compound & method & result \\
\hline
In$_x$Ga$_{1-x}$As (x = 0.3125)/In$_x$Ga$_{1-x}$As (x = 0.375) heterostructure, coherently strained to (001)-oriented In$_{0.625}$Al$_{0.375}$P & ML-HSE06 + SOC & estimated energy gap of In$_{0.3125}$Ga$_{0.6875}$As 0.83 eV \\
AlAs0.875P0.125/MgSe on MgS0.8125Te0.1875(110) & ML-HSE06 + SOC & estimated energy gap of AlAs$_{0.875}$P$_{0.125}$ 1.88 eV \\
In$_x$Ga$_{1-x}$As (x = 0.5)/ZnTe heterostructure, coherently strained to (001)-oriented GaSb & ML-HSE06 + SOC & estimated energy gap of In$_{0.5}$Ga$_{0.5}$As 0.289 eV \\
In$_{0.5625}$Al$_{0.125}$Ga$_{0.3125}$As/Al$_{0.75}$Ga$_{0.25}$As$_{0.8125}$P$_{0.1875}$ heterostructure, coherently strained to (001)-oriented InP & ML-HSE06 + SOC & estimated energy gap of In$_{0.5625}$Al$_{0.125}$Ga$_{0.3125}$As 0.78 eV \\
ZnSe$_{1-x}$Te$_x$ (x = 0.0625)/Al$_x$Ga$_{1-x}$As (x = 0.625) heterostructure, coherently strained to (001)-oriented GaAs & ML-HSE06 + SOC & estimated energy gap of ZnSe$_{0.9375}$Te$_{0.0625}$ 2.16 eV \\
Si$_{0.875}$Ge$_{0.0625}$Sn$_{0.0625}$/Si$_{1-x}$Ge$_x$ (x = 0.53125) heterostructure, coherently strained to (110)-oriented GaAs & ML-HSE06 + SOC & estimated energy gap of Si$_{0.875}$Ge$_{0.0625}$Sn$_{0.0625}$ 0.84 eV \\
Si$_{1-x}$Ge$_x$ (x = 0.9375)/Zn$_{0.875}$Cd$_{0.125}$S$_{0.5}$Se$_{0.3125}$Te$_{0.1875}$ heterostructure, coherently strained to (001)-oriented Si$_{0.71875}$Ge$_{0.28125}$ & ML-HSE06 + SOC & estimated energy gap of Si$_{0.0625}$Ge$_{0.9375}$ 0.67 eV \\
In$_{0.0625}$Al$_{0.3125}$Ga$_{0.625}$As/In$_{0.1875}$Al$_{0.0625}$Ga$_{0.75}$As$_{0.5}$P$_{0.5}$ heterostructure, coherently strained to (001)-oriented InP & ML-HSE06 + SOC & estimated energy gap of In$_{0.0625}$Al$_{0.3125}$Ga$_{0.625}$As 1.09 eV \\
Al$_x$Ga$_{1-x}$Sb (x = 0.25)/GaSb heterostructure, coherently strained to (001)-oriented AlAs$_{0.125}$Sb$_{0.875}$ & ML-HSE06 + SOC & estimated energy gap of Al$_{0.25}$Ga$_{0.75}$Sb 0.89 eV \\
In$_{0.5}$Al$_{0.125}$Ga$_{0.375}$As/In$_x$Al$_{1-x}$As (x = 0.4375) heterostructure, coherently strained to (001)-oriented CdS$_{0.125}$Se$_{0.875}$ & ML-HSE06 + SOC & estimated energy gap of In$_{0.5}$Al$_{0.125}$Ga$_{0.375}$As 0.521 eV \\
In$_x$Ga$_{1-x}$N (x = 0.25)/In$_{0.3125}$Al$_{0.3125}$Ga$_{0.375}$N heterostructure, coherently strained to (10$\bar{1}$0)-oriented GaN & ML-HSE06 + SOC & estimated energy gap of In$_{0.25}$Ga$_{0.75}$N 2.37 eV \\
In0.4375Ga0.5625As/Al0.6875Ga0.3125As on In0.875Al0.125As(001) & ML-HSE06 + SOC & estimated energy gap of In$_{0.4375}$Ga$_{0.5625}$As 0.363 eV \\
In0.5Al0.5Sb/Al0.875Ga0.125Sb on GaSb(001) & ML-HSE06 + SOC & estimated energy gap of In$_{0.5}$Al$_{0.5}$Sb 1.01 eV \\
GaAs$_{1-x}$Sb$_x$ (x = 0.5)/In$_x$Ga$_{1-x}$P (x = 0.8125) heterostructure, coherently strained to (001)-oriented InAs & ML-HSE06 + SOC & estimated energy gap of GaAs$_{0.5}$Sb$_{0.5}$ 0.349 eV \\
CdTe/In$_{0.125}$Al$_{0.5625}$Ga$_{0.3125}$As$_{0.625}$P$_{0.375}$ heterostructure, coherently strained to (110)-oriented InP & ML-HSE06 + SOC & estimated energy gap of CdTe 0.64 eV \\
Zn$_x$Cd$_{1-x}$Se (x = 0.3125)/In$_{0.5}$Al$_{0.5}$As$_{0.0625}$P$_{0.9375}$ heterostructure, coherently strained to (001)-oriented In$_{0.375}$Ga$_{0.625}$As & ML-HSE06 + SOC & estimated energy gap of Zn$_{0.3125}$Cd$_{0.6875}$Se 1.51 eV \\
In$_x$Al$_{1-x}$As (x = 0.8125)/Zn$_{0.1875}$Mg$_{0.8125}$S$_{0.625}$Te$_{0.375}$ heterostructure, coherently strained to (110)-oriented InAs & ML-HSE06 + SOC & estimated energy gap of In$_{0.8125}$Al$_{0.1875}$As 0.58 eV \\
ZnS$_{0.25}$Se$_{0.625}$Te$_{0.125}$/ZnS$_{1-x}$Se$_x$ (x = 0.625) heterostructure, coherently strained to (001)-oriented GaAs & ML-HSE06 + SOC & estimated energy gap of ZnS$_{0.25}$Se$_{0.625}$Te$_{0.125}$ 2.19 eV \\
Cd0.1875Mg0.8125S0.6875Te0.3125/Hg0.4375Mg0.5625Se on Cd0.375Mg0.625Se(001) & ML-HSE06 + SOC & estimated energy gap of Cd$_{0.1875}$Mg$_{0.8125}$S$_{0.6875}$Te$_{0.3125}$ 2.60 eV \\
ZnSe/Si$_{1-x}$Ge$_x$ (x = 0.96875) heterostructure, coherently strained to (110)-oriented InP & ML-HSE06 + SOC & estimated energy gap of ZnSe 1.81 eV \\
GaAs/In$_{0.75}$Al$_{0.1875}$Ga$_{0.0625}$As heterostructure, coherently strained to (001)-oriented InP & ML-HSE06 + SOC & estimated energy gap of GaAs 0.66 eV \\
Si0.75Ge0.25/Si0.5Ge0.4375Sn0.0625 on Ge(110) & ML-HSE06 + SOC & estimated energy gap of Si$_{0.75}$Ge$_{0.25}$ 0.84 eV \\
AlAs0.5625P0.4375/In0.8125Ga0.1875P on InP(001) & ML-HSE06 + SOC & estimated energy gap of AlAs$_{0.5625}$P$_{0.4375}$ 1.52 eV \\
GaAs0.75P0.25/Hg0.5Zn0.5S0.75Se0.25 on GaAs(001) & ML-HSE06 + SOC & estimated energy gap of GaAs$_{0.75}$P$_{0.25}$ 1.54 eV \\